Estimated by a model fitted to DFT

1. wurtzite GaN [P63mc], nearest-neighbor pair of Sn replacing a Ga atom and F in place of one N atom: ML-predicted HSE06 (remark: shallow levels aren't counted) +3/+1 charge-state transition energy above the VBM 1.44 eV
2. monoclinic hafnium(IV) oxide [No. 14], pair made of vanadium in an interstitial position and an indium substitutional on hafnium: estimated HSE06 hybrid DFT (remark: shallow levels aren't counted) ε(-1/-2) − Ev 5.06 eV
3. bixbyite In2O3, S on O's site next to S on O's site: ML-HSE06 (remark: shallow levels aren't counted) +2/0 ionization level above the VBM 1.95 eV
4. alpha-Al2O3 [R-3c], Te on O's site next to Zr on Al's site: ML-predicted HSE06 (remark: shallow levels aren't counted) +2/+1 charge-state transition energy above the VBM 1.71 eV
5. 4H-SiC, complex of B replacing a Si atom and a Mg_Si substitution: ML-estimated HSE06 (remark: shallow levels aren't counted) -1/-2 level relative to the VBM 1.2 eV
6. silicon, Be on Si's site next to interstitial Fe: estimated HSE06 (remark: shallow levels aren't counted) E(0/-1) − E_VBM 0.36 eV
7. monoclinic ZrO2, In_Zr-Re_Zr complex: ML-estimated HSE06 (remark: shallow levels aren't counted) location of ε(+2/+1) above the valence band edge 2.36 eV